Task: estimate the ML-r2SCAN+rVV10 result for the (10-11) facet of GaS8Ti4 (P-3m1, No. 164).
Answer: E_surf 0.43 J m-2